# Output of a DFT surrogate (not first-principles results)

crystal, space group, functional, m_h* [mₑ]
ZnAl2GeN4, I-42m, ML-r²SCAN, 1.27